Calculated results with some random noise added

{"formula": "corundum (aluminum oxide)", "case": "Ge_Al–C_O center", "xc": "approximate HSE06 hybrid DFT", "binding energy E_b for E_F at midgap (energy released on pairing) [eV]": 2.03}
{"formula": "diamond cubic Si", "sg": "Fd-3m", "case": "N on Si's site next to interstitial N", "xc": "approximate HSE06 hybrid DFT", "binding energy E_b for neutral defects (energy released on pairing) [eV]": 2.37}
{"formula": "HfSiO4", "sg": "I41/amd", "case": "B on Si's site next to Ti on Hf's site", "xc": "approximate HSE06 hybrid DFT", "remark": "the host may rearrange around B_Si–Ti_Hf(+1)", "binding energy E_b for B_Si^{•} + Ti_Hf^{×} -> (B_Si-Ti_Hf)^{•} (energy released on pairing) [eV]": 0.21}
{"formula": "rutile stannic oxide", "sg": "P42/mnm, #136", "case": "lithium hopping between interstitial positions, q=+1", "xc": "approximate HSE06 hybrid DFT", "migration barrier along [0 0 1] [eV]": 0.2}
{"formula": "bixbyite indium(III) oxide", "case": "Zn_In–Mo_In center", "xc": "approximate HSE06 hybrid DFT", "E(+/2+) - E_VBM [eV]": 2.4}
{"formula": "polar orthorhombic hafnia", "sg": "Pca21, #29", "case": "diffusion of the F_O-Va_O complex, q=+1", "xc": "approximate HSE06 hybrid DFT", "remark": "At the highest saddle the closed shell isn't the lowest electronic state; If the spin changes on the way, to 2 unpaired electrons, the barrier in r2SCAN could be as low as 2.42 eV; If the spin changes on the way, to 2 unpaired electrons, the barrier in HSE06 could be as low as 2.57 eV; In r2SCAN, in the smaller cell, this record's own spin lies at only 1.73 eV at the highest saddle of the path with 2 unpaired electrons", "migration barrier along [0 0 1] [eV]": 2.88}
{"formula": "rhombohedral LaAlO3", "sg": "R-3c", "case": "Ca on La's site next to Mg on Al's site", "xc": "approximate HSE06 hybrid DFT", "E(2−/0) - E_VBM [eV]": 0.61}
{"formula": "4H-silicon carbide", "case": "S_C–C_Si center", "xc": "approximate HSE06 hybrid DFT", "remark": "C_Si–S_C(+2) can rearrange into a lower defect; C_Si–S_C can rearrange into a lower defect", "E(+/2+) - E_VBM [eV]": 1.49}